Approximate values: calculated results with some random noise added.

Question: For R-3c Al2O3(0001) on Cmm2 V2MoO8(010), what is the conduction offset (film less substrate) in approximate r2SCAN+rVV10 with HSE06 band edges? Answer: 6.77 eV.
Approximate DFT-HSE06 puts the metastable transition level above valence band (+1/0) for the (F$_{\mathrm{O}}$ + Ga$_{\mathrm{Mg}}$) complex in MgO (Fm$\bar{3}$m, No. 225) at 4.72 eV.
The approximate DFT-r2SCAN prediction for the activation energy of diffusion of Zn migration by the vacancy mechanism in Ta (Im-3m, bcc, on Ta's site, paired with a vacancy of Ta) is 3.6 eV.
Question: For vacancy-assisted diffusion of substitutional Ti on Ni sites in orthorhombic NiSi (remark: The lowest form has the vacancy as far from the guest as the definition allows, so they may repel, and be kept together only by the definition), what is the top of the highest hop in which the guest moves in approximate DFT-r2SCAN? Answer: 1.03 eV.
The transition level below conduction band (+2/0) for the (Hf$_{\mathrm{Al}}$ + V$_{\mathrm{La}}$) complex in rhombohedral AlLaO$_3$ (R$\bar{3}$c, No. 167) (remark: the host may rearrange around Hf_Al–v_La(+2); a lower state of Hf_Al–v_La(+2) may be missing; the host may rearrange around Hf_Al–v_La(0)), according to approximate DFT-HSE06, is 5.1 eV.
